Estimates, from a fitted model

Columns: ML-estimated Young's modulus E [gigapascals]; ML-estimated enthalpy of formation from the elements [eV/at.]; ML-estimated bulk modulus K [GPa]; ML-estimated point of fusion [kelvins]
tetragonal TaPCr2O8 (P4_2/mnm) 254 -2.64 158 1996
Ge0.05Re0.95 400 -0.01 358 3002
CCo2Ni 202 0.04 232 1344
SbGe2 81 0.00 52 725
TiY 74 -0.04 60 1590
CaO2 (calcium peroxide) 138 -2.26 109 1671
PrCu4Sb12 84 -0.20 68 957
ZnN2 99 0.12 80 1004
H19C32N3O 13.8 0.09 12.5 576
GdAl0.6Si1.4 129 -0.66 85 1701
Ba0.92Ni4Sb2.4Sn9.6 105 -0.32 83 1041
ZrH3 142 -0.40 116 1227
Al0.3Sb1.7Se3 37.6 -0.38 34.0 870
cubic Mg2Sn0.13Si0.87 (Fm-3m) 103 -0.23 53 1293
Zn0.15Cd0.85 63 -0.01 47.3 550
Ru0.9Au0.1 404 0.08 289 2238
Ni7Si 231 -0.23 205 1585
rhombohedral Ag1.84Fe1.16Ge (R3m) 92 0.12 109 984
Sr2Yb2Al2B2S11 66 -1.63 52 1439
Ni2VMg 142 -0.09 140 1373
Tb2Cu9P7Rh3 158 -0.63 133 1484
CaZrTaTiVC5 335 -0.69 203 2577
Ta0.44Fe0.56 276 -0.16 236 1908
SmMn10Br2 105 -0.35 69 1431
BaGd10Si14 124 -0.76 80 1825
RhN 268 0.08 285 1704
Sc1.53Yb0.47Si2S7 65 -1.46 52 1482
Mn2AlZn2 136 -0.16 84 1162
BiCTa2 162 -0.38 144 2182
P2WPbO8 88 -2.21 61 1267
Cr3.53Ge0.47 280 -0.04 169 1788
NaLaTiO4 149 -3.26 109 1799